These calculated values have been blurred a little, so none is exact

{"formula": "diamond cubic silicon", "case": "complex formed by substitutional B and Co at an interstitial site", "xc": "approximate HSE06", "binding energy E_b for Fermi energy at mid-gap (positive if bound) [eV]": 0.13}
{"formula": "cubic gallium arsenide", "case": "complex formed by C incorporated on the As sublattice and Li at an interstitial site", "xc": "approximate HSE06", "binding energy E_b for Fermi energy at mid-gap (positive if bound) [eV]": 0.26}
{"formula": "low quartz (silica)", "case": "complex formed by Mg incorporated on the Si sublattice and Mg incorporated on the Si sublattice", "xc": "approximate HSE06", "remark": "Mg_Si–Mg_Si can rearrange into a lower defect; the host may rearrange around Mg_Si(0)", "binding energy E_b for Mg_Si[0] + Mg_Si[0] → (Mg_Si-Mg_Si)[0] (positive if bound) [eV]": 4.15}
{"formula": "monoclinic HfZrO4 (HZO)", "sg": "No. 7", "case": "complex formed by Al incorporated on the Zr sublattice and N incorporated on the O sublattice, alloy in an ordered configuration", "xc": "approximate HSE06", "binding energy E_b for Al_Zr[−] + N_O[−] → (Al_Zr-N_O)[2−] (positive if bound) [eV]": -0.08}
{"formula": "monoclinic InGaZnO4 (IGZO)", "sg": "No. 10", "case": "oxygen divacancy, alloy in an ordered configuration", "xc": "approximate HSE06", "binding energy E_b for V_O[0] + V_O[0] → (V_O-V_O)[0] (positive if bound) [eV]": 0.12}
{"formula": "wurtzite aluminum nitride", "sg": "No. 186", "case": "complex formed by C incorporated on the N sublattice and a N vacancy", "xc": "approximate HSE06", "binding energy E_b for C_N[0] + V_N[+] → (C_N-V_N)[+] (positive if bound) [eV]": 0.45}
{"formula": "monoclinic gallium oxide", "case": "complex formed by Ca incorporated on the Ga sublattice and Fe incorporated on the Ga sublattice", "xc": "approximate HSE06", "binding energy E_b for Fermi level at the host's own trapped hole's level (positive if bound) [eV]": 0.42}
{"formula": "anatase titanium dioxide", "sg": "No. 141", "case": "complex formed by F incorporated on the O sublattice and Y incorporated on the Ti sublattice", "xc": "approximate HSE06", "binding energy E_b for F_O[+] + Y_Ti[−] → (F_O-Y_Ti)[0] (positive if bound) [eV]": 0.72}
{"formula": "monoclinic ZrO2", "sg": "P21/c", "case": "Ge on Zr's site next to Hf on Zr's site", "xc": "approximate HSE06", "binding energy E_b for Ge_Zr[+] + Hf_Zr[0] → (Ge_Zr-Hf_Zr)[+] (positive if bound) [eV]": -0.13}